Estimated by a model fitted to DFT

- FeCo(110)/copper indium diselenide (101): ML-predicted r²SCAN+rVV10 (remark: this method failed a lab check: work of separation) work of separation 2 J/m²
- copper(II) sulfide (0001)/bismuth tetratitanate (201): ML-predicted r²SCAN+rVV10 (remark: this method failed a lab check: work of separation) work of separation 0.6 J/m²
- Co2MnSi(211)/Ti2GaN(0001): ML-predicted r²SCAN+rVV10 work of separation 4.7 J/m²
- vanadium nitride (100)/magnesium antimonide (10-11): ML-predicted r²SCAN+rVV10 (remark: this method failed a lab check: work of separation) work of separation 0.8 J/m²
- Zr3Te(100)/silver tetrafluoroaurate (100): ML-predicted r²SCAN+rVV10 (remark: this method failed a lab check: work of separation) work of separation 5.8 J/m²
- tungsten mononitride (0001)/barium orthovanadate (0001): ML-predicted r²SCAN+rVV10 (remark: this method failed a lab check: work of separation) work of separation 0.8 J/m²
- tantalum disilicide (10-11)/lanthanum oxyselenide (0001): ML-predicted r²SCAN+rVV10 (remark: this method failed a lab check: work of separation) work of separation 1.3 J/m²
- ditantalum boride (001)/indium phosphide (100): ML-predicted r²SCAN+rVV10 (remark: this method failed a lab check: work of separation) work of separation 3.6 J/m²
- germanium(110)/NdSF(001): ML-predicted r²SCAN+rVV10 work of separation 0.7 J/m²
- Pnma NiSi(001) on R-3c LaAlO3(10-14): ML-predicted r²SCAN+rVV10 (remark: this method failed a lab check: work of separation) work of separation 1.6 J/m²
- P4/mbm Nb3B2(100) on Pm-3n Mo3Si(100): ML-predicted r²SCAN+rVV10 work of separation 4.6 J/m²
- lithium chloride (100)/BST50(110) [perovskite (100)]: ML-predicted r²SCAN+rVV10 work of separation 0.5 J/m²
- cubic cadmium selenide (110)/CuScS2(11-20): ML-predicted r²SCAN+rVV10 work of separation 0.5 J/m²
- cubic lanthanum(100)/TiGa3(101): ML-predicted r²SCAN+rVV10 work of separation 2.7 J/m²
- trigonal germanium dioxide (10-10)/zinc aluminate (111): ML-predicted r²SCAN+rVV10 work of separation 2.7 J/m²
- Mo3Ge(100)/AlInP2(001) [zincblende (100)]: ML-predicted r²SCAN+rVV10 (remark: this method failed a lab check: work of separation) work of separation 2.5 J/m²